Approximate values: calculated results with some random noise added.

For a system consisting of ZrSi(010) on top of Ba2ZnN2(001) (remark: this method failed a lab check: a barrier's change between two metals on one substrate), the approximate r2SCAN+rVV10 with HSE06 band edges p-type Schottky barrier is about 0.2 eV.
We report the approximate r2SCAN+rVV10 with HSE06 band edges p-type Schottky barrier for I41md NbAs(001) on P-43m Cu3TaSe4(100) (remark: this method failed a lab check: a barrier's change between two metals on one substrate) as 1.64 eV.
With exchange and correlation described by approximate r2SCAN+rVV10 with HSE06 band edges, the p-type Schottky barrier for TaN(10-10) [P-6m2] on top of BaMoO4(001) (remark: this method failed a lab check: a barrier's change between two metals on one substrate) is 4.45 eV.
Question: For NiSi2/CdZnTe2(001) (remark: this method failed a lab check: a barrier's change between two contacts on one III–V crystal; this method failed a lab check: a barrier's change between two nitrides or other such compounds on Si or Ge), what is the p-type Schottky barrier in approximate r2SCAN with HSE06 band edges? Answer: about 1.24 eV.
This section concerns RuGa/ZnTe(110) (remark: this method failed its lab check), whose p-type Schottky barrier in approximate r2SCAN with HSE06 band edges is about 0.47 eV.
For Hf5Si3 on Si(110), with segregated Ir (remark: this method failed its lab check), approximate r2SCAN with HSE06 band edges gives the p-type Schottky barrier as about 0.19 eV.
The approximate r2SCAN with HSE06 band edges number for the p-type Schottky barrier of TiB2/InGaAs2(001) (remark: this method failed a lab check: a barrier's change between two contacts on one III–V crystal; this method failed a lab check: a barrier's change between two nitrides or other such compounds on Si or Ge) is about 0.53 eV.
With exchange and correlation described by approximate r2SCAN+rVV10 with HSE06 band edges, the p-type Schottky barrier for TaC(100) on top of SrP(10-10) (remark: this method failed a lab check: a barrier's change between two metals on one substrate) is about 0.5 eV.
Evaluating the p-type Schottky barrier for Y2C(0001) on top of SrSb2O6(11-20) (remark: this method failed a lab check: a barrier's change between two metals on one substrate) with approximate r2SCAN+rVV10 with HSE06 band edges gives 4.20 eV.
Our approximate r2SCAN+rVV10 with HSE06 band edges estimate of the p-type Schottky barrier for monolayer Bi2Se3 on VSe2 (remark: this method failed a lab check: a barrier's change between two contacts, against spectra) is about 1.03 eV.
Based on approximate r2SCAN+rVV10 with HSE06 band edges, the p-type Schottky barrier for P-3m1 TiSe2(0001) on P63/mmc MoSe2(0001) (remark: this method failed a lab check: a barrier's change between two metals on one substrate) is estimated at about 0.02 eV.
